Estimates for ideal, clean interfaces

Pm-3m RuAl(110) on Pbcn V2C(010)
functional: ML-estimated r²SCAN+rVV10
W_sep: 4.51 J/m²

Cmcm TaB(001) on Fm-3m InTe(100)
functional: ML-estimated r²SCAN+rVV10
W_sep: 2.01 J/m²

film of BaNb4O6(001) on BaZrO3(100)
functional: ML-estimated r²SCAN+rVV10
remark: this method failed a lab check: work of separation
W_sep: 2.65 J/m²

I4/mmm Mn2Au(001) on P6222 TaGe2(10-10)
functional: ML-estimated r²SCAN+rVV10
W_sep: 3.23 J/m²

film of Ru(10-11) on ZnGeN2(100)
functional: ML-estimated r²SCAN+rVV10
remark: this method failed a lab check: work of separation
W_sep: 2.78 J/m²

film of CuAl2(101) on CaGeN2(110)
functional: ML-estimated r²SCAN+rVV10
remark: this method failed a lab check: work of separation
W_sep: 1.63 J/m²

film of Be(0001) on NbSb2(001)
functional: ML-estimated r²SCAN+rVV10
W_sep: 2.7 J/m²

film of Mn2Au(103) on Hf3Al3C5(0001)
functional: ML-estimated r²SCAN+rVV10
W_sep: 2.68 J/m²